Machine-learning estimates, not calculations

indium gallium zinc oxide [P2/m, monoclinic], Ag_Ga-Sn_In complex, ordered alloy phase by estimated HSE → complex binding energy (Ag_Ga′′ + Sn_In• → (Ag_Ga–Sn_In)′, positive means attraction) 0.67 eV
sinoite (disilicon dinitride oxide), O_N-Cuᵢ complex by ML-estimated HSE (remark: shallow levels aren't counted) → transition level (0/−2) above Ev 5.3 eV
titanium disilicide [Fddd, orthorhombic], fluorine hopping between interstitial positions, C54 by estimated r²SCAN → migration barrier 0.9 eV
monoclinic hafnium dioxide [P2₁/c, monoclinic], Al_Hf-Vac_Hf complex by ML-HSE (remark: shallow levels aren't counted) → acceptor level (0/−1) above Ev 1.23 eV
wurtzite gallium mononitride [P6₃mc, hexagonal], Beᵢ-Niᵢ complex by estimated HSE → complex binding energy (Beᵢ•• + Niᵢ× → (Beᵢ–Niᵢ)••, positive means attraction) 0.27 eV
rutile tin(IV) oxide, B_Sn-Feᵢ complex by ML-HSE (remark: shallow levels aren't counted) → double donor level (+2/+1) below Ec 1.77 eV
cubic diamond (carbon), Be_C-Clᵢ complex by surrogate HSE → complex binding energy (neutral pair from neutral constituents, positive means attraction) 6.03 eV
alpha-aluminium oxide [R3̄c, rhombohedral], As_Al-C_Al complex by ML-HSE (remark: shallow levels aren't counted) → transition level (−1/−3) above Ev 5.81 eV
zirconium oxide [P4₂/nmc, tetragonal], Vac_Zr-mediated Zn_Zr diffusion, tetragonal, charge state -6 by surrogate r²SCAN → migration barrier 2.39 eV
cubic zinc monoselenide, Al_Zn-C_Zn complex by ML-HSE (remark: shallow levels aren't counted) → transition level (+3/+1) below Ec 1.49 eV
HfZrO4 [Pc], In on Zr's site next to Ti on Hf's site, an ordered alloy by estimated HSE (remark: shallow levels aren't counted) → acceptor level (0/−1) above Ev 0.74 eV
diamond cubic elemental silicon [Fd3̄m, cubic], Vac_Si-Crᵢ complex by ML-HSE (remark: shallow levels aren't counted) → donor level (+1/0) above Ev 0.27 eV
zinc-blende SiGe [F-43m], Sn on Ge's site next to a vacancy of Si, an ordered alloy by estimated HSE (remark: shallow levels aren't counted) → acceptor level (0/−1) below Ec 0.66 eV
2H-molybdenum(IV) sulfide, In_Mo-Ta_Mo complex by ML-predicted HSE → complex binding energy (Fermi level at the conduction band minimum, positive means attraction) -0.88 eV
HfSiO4 [I41/amd], Al on Si's site next to Ga on Hf's site by ML-predicted HSE → complex binding energy (Al_Si′ + Ga_Hf′ → (Al_Si–Ga_Hf)′′, positive means attraction) -0.15 eV
rhombohedral lanthanum aluminum oxide [R3̄c, rhombohedral], Sr_Al-W_Al complex by ML-predicted HSE → complex binding energy (Sr_Al′ + W_Al••• → (Sr_Al–W_Al)••, positive means attraction) 0.57 eV
4H-SiC [P63mc], Sr on Si's site next to interstitial Fe by ML-predicted HSE → complex binding energy (Fermi level in the middle of the gap, positive means attraction) 1.82 eV
ZnTe [F-43m], As migration by the interstitial mechanism, zinc-blende, charge +3 by ML-predicted r²SCAN → migration barrier 1.1 eV
diamond-cubic germanium, Se_Ge-Cᵢ complex by estimated HSE → complex binding energy (neutral pair from neutral constituents, positive means attraction) 1.53 eV
anatase (titanium(IV) oxide), Ag_Ti-Niᵢ complex by ML-predicted HSE → complex binding energy (Ag_Ti• + Niᵢ•• → (Ag_Ti–Niᵢ)•••, positive means attraction) 0.24 eV
cubic yttrium(III) oxide, Sc_Y-Sn_Y complex by surrogate HSE → complex binding energy (Sc_Y× + Sn_Y′′ → (Sc_Y–Sn_Y)′′, positive means attraction) 0.12 eV
quartz (silicon(IV) oxide) [P3₂21, trigonal], Cu_Si-Liᵢ complex by ML-HSE (remark: shallow levels aren't counted) → double acceptor level (−1/−2) below Ec 3.39 eV
MgO [Fm-3m], Hf on Mg's site next to Nb on Mg's site by ML-predicted HSE → complex binding energy (Hf_Mg•• + Nb_Mg•• → (Hf_Mg–Nb_Mg)••••, positive means attraction) -1.56 eV
ZrSiO4 [I41/amd], Ba on Zr's site next to interstitial Li by ML-estimated HSE → complex binding energy (Ba_Zr′′ + Liᵢ• → (Ba_Zr–Liᵢ)′, positive means attraction) 1.05 eV